Output of a DFT surrogate for possibly hypothetical materials

We ran ML-r2SCAN+rVV10 on monoclinic potassium magnesium iodide (K2Mg3I8) (space group C2/m, #12) and found that its electron effective mass is 0.38 mₑ.
We ran ML-r2SCAN+rVV10 on cubic rubidium vanadium chromium chloride (Rb24VCr3Cl32) (space group Fm-3m, #225) and found that its electron effective mass is 10.8 mₑ.
We ran ML-r2SCAN+U on CoBr2·2H2O (space group C2/m) and found that its electron effective mass is 19.8 mₑ.
When tetragonal N2 Pa1 Sc1 Se1 (space group I4mm, #107) is calculated with ML-r2SCAN, the electron effective mass is 1.83 mₑ.
We ran ML-r2SCAN+U+rVV10 on Mg7TiN8Cl32 (space group P-1) and found that its electron effective mass is 32 mₑ.
When triclinic Mo1 Na5 O17 P4 Y1 (space group P-1, #2) is calculated with ML-r2SCAN, the electron effective mass is 16.7 mₑ.
When triclinic potassium zinc magnesium chloride (K2ZnMgCl6) (space group P1, #1) is calculated with ML-r2SCAN+rVV10, the electron effective mass is 0.50 mₑ.
We ran ML-r2SCAN+U+rVV10 on triclinic rubidium silver molybdenum bromide (Rb2AgMoBr6) (space group P1, #1) and found that its electron effective mass is 1.27 mₑ.
When K4La3LuS8 (space group R-3m) is calculated with ML-r2SCAN+rVV10, the electron effective mass is 0.66 mₑ.
We ran ML-r2SCAN on Sr6Fe(DyN2)2N3 (space group P21212) and found that its electron effective mass is 2.10 mₑ.
We ran ML-r2SCAN on trigonal rubidium potassium osmium oxide (RbKOs2O8) (space group P-3m1, #164) and found that its electron effective mass is 9.2 mₑ.
We ran ML-r2SCAN+rVV10 on monoclinic H1 K1 Se1 (space group P21/m, #11) and found that its electron effective mass is 0.37 mₑ.
We ran ML-r2SCAN on tetragonal zinc gallium telluride (ZnGa2Te4) (space group P-42m, #111) and found that its electron effective mass is 0.237 mₑ.
We ran ML-r2SCAN+U on triclinic bismuth cobalt tin oxide (BiCo2SnO6) (space group P1, #1) and found that its electron effective mass is 1.50 mₑ.
When triclinic La7 Nd1 O40 Pb8 Th10 (space group P1, #1) is calculated with ML-r2SCAN, the electron effective mass is 1.05 mₑ.
We ran ML-r2SCAN on C18H42O2OsP2 (space group P-1) and found that its electron effective mass is 9.0 mₑ.
We ran ML-r2SCAN on tetragonal rhodium ruthenium niobium oxide (RhRuNbO6) (space group P42nm, #102) and found that its electron effective mass is 2.75 mₑ.
We ran ML-r2SCAN on tetragonal Cd2 F12 Fr2 K3 Rb1 Zn1 (space group I4mm, #107) and found that its electron effective mass is 0.52 mₑ.
When tetragonal Bi2 Cl1 O4 Tm1 (space group P4/mmm, #123) is calculated with ML-r2SCAN, the electron effective mass is 0.29 mₑ.
When monoclinic Ge1 Hf3 O22 Si6 Sr2 (space group Pm, #6) is calculated with ML-r2SCAN, the electron effective mass is 0.56 mₑ.
When orthorhombic Ca1 Co2 Cs1 O10 Te1 V1 (space group Ima2, #46) is calculated with ML-r2SCAN, the electron effective mass is 4.0 mₑ.
We ran ML-r2SCAN on CaMgB12S20 (space group C2/m) and found that its electron effective mass is 1.19 mₑ.
We ran ML-r2SCAN, without spin-orbit coupling, over all directions on monoclinic Ac1 Cl1 O3 Ti1 (space group C2/m, #12) and found that its electron effective mass is 8.4 mₑ.
We ran ML-r2SCAN+rVV10 on Rb2KAg3As2 (space group R-3m) and found that its electron effective mass is 0.30 mₑ.